Neural-network predictions for materials that may not exist (not first-principles results).

Calculations on the (10-11) surface of LiZr3O6F (R-3) (from the bulk band edges) with ML-r²SCAN yield an ionisation energy of 7.51 eV.
With ML-r²SCAN, we obtain for tetragonal Lu2TeO6 (P42/mnm) a ΔHf of -2.74 eV atom⁻¹.
Calculations on the ScRh/α-Ga2O3(0001) metal-semiconductor junction with ML-r2SCAN with HSE06 band edges (remark: this method failed a lab check) yield a ΦBn of 0.11 eV.
Calculations on (SiO2)0.656(MgO)0.269(Al2O3)0.075 glass with ML-r²SCAN (remark: a learned potential made the glass) yield an estimated band gap including tail states of 4.41 eV.
Calculations on the Zr3In/H-terminated diamond(111) metal-semiconductor junction with ML-r2SCAN with HSE06 band edges (remark: this method failed a lab check) yield a ΦBn of 4.63 eV.
With ML-r2SCAN+rVV10, we obtain for a film of MoSi2(001) on LiPd(10-11), fit 4 (remark: this method failed a lab check) a work of interfacial separation of 2.98 J/m².
With ML-r2SCAN+rVV10, we obtain for (TiO2)0.67(SiO2)0.249(Al2O3)0.081 glass (remark: a learned potential made the glass) a mass density of 3.34 g cm⁻³.
With ML-r2SCAN+rVV10, we obtain for amorphous Al69S31 (remark: a learned potential made the glass) a mass density of 2.67 g cm⁻³.